compound & symmetry & system & method & remark & result \\
\hline
rhodium & No. 225 & dilute Y impurity & ML-r²SCAN & - & solution enthalpy referenced to the pure solute element -1.12 eV \\
glassy 89Nb$_{2}$O$_{5}$-11Al$_{2}$O$_{3}$ (mol%) & - & - & ML-r2SCAN+rVV10 & a learned potential made the glass & ρ 4.06 g/cm^3 \\
InSbF6 & R-3 & (10-11) surface & ML-r²SCAN & - & surface energy σ 0.06 J m-2 \\
YbAuGa$_{2}$(041) & No. 63 & - & ML-r²SCAN & - & WF 3.72 eV \\
Bi$_{8}$Ba$_{5}$(221) & No. 215 & - & ML-RPBE & - & RPBE adsorption energy of Cl -1.60 eV \\
P6/mmm YSi2(10-10) on I-4 Cu2ZnGeTe4(001) & - & - & ML-r2SCAN+rVV10 with HSE06 band edges & this method failed a lab check & n-type SBH 0.14 eV \\
Mg2TaAlCrN6 & Pmn21 & temperature: 300 & ML-r²SCAN & - & isotope-pure κ$_{ph}$ at T = 300 K, averaged over directions (BTE, r2SCAN) 24.6 W/m-K \\
AlAs0.5Sb0.5/In0.5Al0.125Ga0.375Sb on InAs(110) & - & - & ML-HSE06 + spin-orbit coupling & this method failed a lab check & valence-band edge of AlAs$_{0.5}$Sb$_{0.5}$ above that of In$_{0.5}$Al$_{0.125}$Ga$_{0.375}$Sb -0.80 eV \\
Nb$_{2}$Ga$_{2}$MoO$_{11}$(110) & No. 2 & - & ML-r2SCAN+rVV10 & - & IP 7.78 eV \\
glassy 78SiO$_{2}$-13.4La$_{2}$O$_{3}$-8.5Al$_{2}$O$_{3}$ (mol%) & - & - & ML-r2SCAN+rVV10 & a learned potential made the glass & tensile modulus 72 GPa \\
PuNi3-type PrNi$_{3}$(0001) & - & - & an ML model of the study of adsorption in HSE06+D4 (starting from r2SCAN's structures) & - & O adsorption energy (HSE06+D4) -1.26 eV \\
V$_{3}$Pd on top of InGaP$_{2}$(110) & - & - & ML-r2SCAN with HSE06 band edges & this method failed a lab check & n-type SBH 0.79 eV \\
MgCd3Se4 & I-42m & Cd on Se's site & ML-r2SCAN with HSE06 band edges & further charges may be stable & (0/+1) charge transition level above the VBM 1.64 eV \\
Ho on CdS(10-10) & - & - & ML-r²SCAN & - & interfacial energy per unit area (γ$_{int}$) -4.24 J m-2 \\
Sc$_{3}$Co$_{2}$Ge$_{3}$ & No. 63 & cobalt–germanium anti-site defect pair, charge: 0 & ML-r²SCAN & - & formation energy of a close antisite pair 1.63 eV \\
Ba$_{6}$Na$_{2}$S$_{4}$O$_{7}$ & No. 81 & - & ML-r²SCAN & - & r2SCAN electronic dielectric constant 3.86 \\
β-Al0.75Ga1.25O3/β-Al1.5In0.25Ga0.25O3 on β-Al0.5In0.25Ga1.25O3(001) & - & - & an ML model of a dielectric-dependent hybrid + spin-orbit coupling & this method failed a lab check & valence-band edge of β-Al$_{0.75}$Ga$_{1.25}$O$_{3}$ above that of β-Al$_{1.5}$In$_{0.25}$Ga$_{0.25}$O$_{3}$ 0.25 eV \\
Na$_{3}$O$_{2}$(BO$_{3}$) & No. 14 & - & ML-HSE06 & - & high-frequency relative permittivity 2.24 \\
Pb$_{3}$Ag in contact with amorphous ZrO$_{2}$ & - & - & ML-r²SCAN & a learned potential made the glass; this method failed a lab check & effective work function (EWF) 4.10 eV \\
glassy 47.1Ga$_{2}$O$_{3}$-18.2Ta$_{2}$O$_{5}$-34.7TiO$_{2}$ (mol%) & - & - & ML-r²SCAN & a learned potential made the glass & ε$_{s}$ 15.0 \\
CsLaSiTe$_{4}$ & No. 11 & - & ML-r2SCAN+rVV10 & - & m$_{e}$* 0.76 m_0 \\
Sr$_{11}$In$_{7}$ & No. 225 & - & ML-r²SCAN & - & E$_{f}$ -0.46 eV/atom \\
ScSbO$_{4}$(100) & No. 109 & - & ML-r²SCAN & - & IP 7.75 eV \\
RuIrF$_{6}$ & No. 148 & V$_{F}$ center & ML-r2SCAN with HSE06 band edges & further charges may be stable & (-1/0) charge transition level above the VBM 1.79 eV \\
interface between amorphous Ca$_{0.8}$Al$_{0.2}$O$_{1.1}$ and Ga$_{2}$AsSb & - & - & ML-r2SCAN with hybrid band edges & a learned potential made the glass; this method failed a lab check & conduction-band edge of Ca$_{0.8}$Al$_{0.2}$O$_{1.1}$ above that of Ga$_{2}$AsSb 2.16 eV \\
amorphous Sc39Zr18S43 & - & - & ML-r2SCAN with HSE06's shift & a learned potential made the glass; this method failed a lab check & predicted Tauc optical gap 2.96 eV \\
tetragonal Na$_{2}$HgO$_{2}$(110)/SnSe(010) (Cmcm) & - & - & ML-r2SCAN+rVV10 with HSE06 band edges & - & valence-band edge of Na$_{2}$HgO$_{2}$ above that of SnSe -2.37 eV \\
Cl₁₄FeY₇Zn & C2/c, no. 15 & - & ML-r2SCAN+rVV10 & - & hole effective mass 4.4 m_0 \\
glassy Sb$_{38}$Ge$_{26}$Se$_{25}$Te$_{11}$ & - & - & ML-r2SCAN+D3 & a learned potential made the glass & energy of formation (E$_{form}$) -0.02 eV/atom \\
Er$_{3}$InCN & No. 186 & - & ML-r²SCAN & - & shear modulus 61 GPa \\
VS$_{2}$ contact to single-layer PtTe$_{2}$ & - & - & ML-r2SCAN+rVV10 with HSE06 band edges & this method failed a lab check & n-type SBH 0.91 eV \\
amorphous As12Te63S25 & - & - & ML-r2SCAN+rVV10 & a learned potential made the glass & ρ 4.96 g/cm^3 \\